Source of all values: a machine-learned model estimating the named method's output, not calculations or measurements. Some random noise has been added.

Method: estimated HSE06; property: pair binding energy (neutral charge states, negative if unbound); structure: the 1NN complex of the Te_O substitutional defect with a single O vacancy in HfSiO4; value: 1.50 eV.
Turning to the interface between Sr(111) and C-ended tungsten carbide-type WC(0001) containing H impurities at 2.6e14 cm⁻² (remark: not checked against measurements), the estimated r2SCAN relaxed interfacial work of separation amounts to 3.3 J/m2.
The value we adopt for the estimated r2SCAN dopant segregation energy of interstitial Cl at an interface site in the Pd/Si(001) stack (remark: an idealized interface) is about -1.9 eV.
[estimated r2SCAN] The impurity-modified work of separation for the interface between W(110) and ZrO2(110) (polar orthorhombic hafnia structure) containing 1.3e15 atoms/cm² of Cl (remark: not checked against measurements) is 0.5 J/m².
In the case of the nearest-neighbour pair of Fe substituting for Ge and a single Cr atom replacing Si in SiGe, the pair binding energy (energy of the isolated neutral defects minus that of the neutral pair) from estimated HSE06 is 1.5 eV.
Method: estimated HSE06; property: pair binding energy; structure: substitutional B with a single Zr interstitial as its nearest neighbour in Si (Fd-3m) (remark: all defects neutral); value: 1.94 eV.
For Se at a site normally held by Si at the interface that Si(001) forms with Pt2Sn3 (remark: an idealized interface), we find the estimated r2SCAN best-site segregation energy (interface minus semiconductor interior) to be about -1.8 eV.
Estimated r2SCAN puts the best-site segregation energy (interface minus semiconductor interior) for the Pt interstitial where Zn (hcp) meets Si(111) (remark: an idealized interface) at -2.2 eV.
In estimated r2SCAN, the best-site segregation energy associated with a single Zr interstitial at the buried interface of Bi (arsenic type)-covered Si(001) (remark: an idealized interface) is about -0.9 eV.
Property: impurity-modified work of separation; system: the Ta(110)/AlF3(01-12) (rhombohedral trifluoride structure) boundary decorated with H impurities at 8.3e14 cm⁻² (remark: not checked against measurements); estimated r2SCAN value: 0.5 J/m².
The estimated HSE06 data give the pair binding energy (energy of the isolated neutral defects minus that of the neutral pair) for a complex of a single Ta atom replacing Ge and F substituting for Ge at nearest-neighbour separation in Ge as about 2.1 eV.
In this work, the pair binding strength (energy by which the neutral pair lies below its separate neutral constituents) for a single Zr interstitial directly beside Co at an interstitial site in SiGe, ordered as zinc blende (the real alloy is random) at the estimated HSE06 level is 1.4 eV.
Evaluating the binding energy of the added interstitial for interstitial Mo held at the vacancy-dopant cluster S2V in Ge (Fd-3m) (remark: all defects neutral) with estimated HSE06 gives about 2.7 eV.
Based on estimated HSE06, the binding energy for the Si-on-P substitution as a nearest neighbour of the Bi_P substitutional defect in zinc-blende InP (remark: all defects neutral) is estimated at about -0.1 eV.
Modelling Ta(110) on scheelite-type LiYF4(101) with 10.9 atoms of C per square nanometre trapped beneath the film (remark: this method failed a lab check: a work of adhesion's change between two substrates) with estimated r2SCAN+rVV10, one finds that the relaxed film-substrate work of separation is 0.9 J/m2.
Estimated HSE06 puts the capture energy (drop in energy on adding one neutral interstitial to the neutral cluster) for one Na atom in an interstitial position trapped by the Si2V cluster in Ge (Fd-3m) at 1.9 eV.
The predicted association energy (energy released on pairing, with all species neutral) for a single Ta atom replacing Si as a nearest neighbour of interstitial W in Si, using estimated HSE06, is 1.8 eV.
